Predictions of a model fitted to DFT for real and hypothetical materials

[ML-r2SCAN+rVV10 with HSE06 band edges] TiSe₂/ML WS₂ contact (remark: this method failed a lab check): n-type Schottky barrier height = 1.60 eV
[ML-r2SCAN meta-GGA] Ba₃MgRu₂O₉ (space group P6₃/mmc, hexagonal), neutral vacancy on the O sublattice, O-rich growth conditions: formation energy E_f = 3.74 eV
[ML-r2SCAN+rVV10] melt-quenched amorphous In₀.₅₉W₀.₁₈Zn₀.₁₆Ga₀.₀₇O₁.₆₉ (remark: a learned potential made the glass): Young's modulus = 91 GPa
[ML-r2SCAN meta-GGA] α-NaN₃ (remark: without LO-TO splitting): top zone-centre optical mode = 2238 1/cm
[ML-r2SCAN meta-GGA] amorphous H50P29O14Al7 at 1.916 g/cm³ (remark: a learned potential made the glass): static relative permittivity ε_r = 6.32
[ML-r2SCAN meta-GGA] CaRh₂Ga₃ (space group P6/mmm, hexagonal): E_form = -0.70 eV/atom
[ML-r2SCAN, quasi-harmonic to first order] Y₈Be₈Al₁₂Co₅Pt₁₅ (space group Pmmm, orthorhombic): average linear CTE at 300 K (r2SCAN) = 9.2 ppm/K
[ML-r2SCAN with HSE06 band edges] Ag₂ZnZrS₄ (space group I4̄, tetragonal), vacancy on the Zr sublattice, Δμ at the growth limit of lowest defect ΔH_f (remark: further charges may be stable): defect formation enthalpy with the Fermi energy at midgap = 2.24 eV